Surrogate-model predictions

Calculations on copper tantalum telluride (100) [P-43m] on top of barium zincate (10-12) [P3_121] with surrogate r2SCAN+rVV10 yield an ideal work of separation (W_sep) of 0.9 J/m^2.
Calculations on boron(10-11) [R-3m] on top of SnSb2Te4(0001) [R-3m] with surrogate r2SCAN+rVV10 yield an ideal work of separation (W_sep) of 1.67 J/m^2.
Calculations on magnesium stannide (110) [Fm-3m] on top of AlInAs2(100) [P-4m2] [zincblende (110)] with surrogate r2SCAN+rVV10 yield an ideal work of separation (W_sep) of 0.87 J/m^2.
Calculations on platinum(001) deposited on tungsten monoboride (112) with surrogate r2SCAN+rVV10 (remark: this method has passed no lab check, and failed one on pairs that react) yield a separation work of 4.62 J/m^2.
With surrogate r2SCAN+rVV10, we obtain for tantalum nitride (100) [Fm-3m] on top of silver gallium selenide (101) [I-42d] (remark: this method failed a lab check: work of separation) an ideal work of separation (W_sep) of 1.27 J/m^2.
With surrogate r2SCAN+rVV10, we obtain for manganese antimonide (10-11) [P6_3/mmc] on top of Sc5Si3(0001) [P6_3/mcm] an ideal work of separation (W_sep) of 2.48 J/m^2.
Calculations on lithium iodide (110) [Fm-3m] on top of germanium nitride (10-10) [P31c] with surrogate r2SCAN+rVV10 yield an ideal work of separation (W_sep) of 1.13 J/m^2.
Calculations on titanium nitride (100) [Fm-3m] on top of platinum manganese (001) [P4/mmm] with surrogate r2SCAN+rVV10 yield an ideal work of separation (W_sep) of 2.33 J/m^2.